Within ML-r2SCAN+SOC, cubic CaPbF₆ in Fm3̄m is found to have a conduction spin splitting of 0 meV.
P-6m2 TaN(10-10) on P63/mmc V2GaC(0001) was studied in ML-r2SCAN+rVV10, where its shortest distance across equals 2.0 Å.
monoclinic Al₅InAg₂Te₆S₄ in P2 was studied in ML-r2SCAN+rVV10, where its zero point energy equals 35 meV/atom.
monoclinic Ni₄Sn₃Si in P2₁/m was studied in ML-DFT-r2SCAN, where its density equals 8.3 g/cm³.
monoclinic Ba₂CaSnS₂O₃ in Pc was studied in ML-r2SCAN+rVV10 shifted to the HSE06 gap, where its refractive index at 589 nm (along c) equals 2.1.
trigonal CsBiCr₂O₈ in P3̄ was studied in ML-DFT-r2SCAN, where its vibrational free energy (200 K) equals 44 meV/atom.
Hf3ZrAs2P2 in P3m1 was studied in ML-DFT-r2SCAN, where its states at the Fermi level equals 0.25 per eV per atom.
tetragonal Sr₂CaIn₄Co₃ in P4̄m2 was studied in ML-DFT-r2SCAN, where its formation energy with spin-orbit coupling equals -0.1 eV/atom.
Al8Cu4Ni6Sn6RuAu3 in P-4m2 was studied in ML-DFT-r2SCAN, where its bulk over shear modulus equals 2.6.
monoclinic SnZr₂TiO₈ in P2 was studied in ML-DFT-r2SCAN, where its Young's modulus equals 203 GPa.
Within ML-DFT-r2SCAN, Hf5TaRh4 in P4/mmm is found to have a sunlight absorbed by an opaque piece of 38 %.
Within ML-DFT-r2SCAN, YAl4Rh4 in P63/mmc is found to have a least unscreened plasma energy over polarisations of 3.4 eV.